Machine-learning estimates, not calculations

| Crystal | Symmetry | System | Theory | Migration barrier [eV] |
|---|---|---|---|---|
| TiO2 | I41/amd | F hopping via vacancies, anatase, on O's site, paired with a vacancy of O, charge +1 | surrogate HSE06 | 2.5 |